A fitted model's guesses for materials that may not exist

Calculations on tetragonal Sr$_5$ZnCo$_{10}$Ir (space group P4/mmm) with ML-r2SCAN yield a plasma energy ħω_p of 2.41 eV.
With ML-r2SCAN, we obtain for trigonal Sr$_{10}$O(VO$_4$)$_6$ (space group P3) a formation energy per atom of -3.06 eV per atom.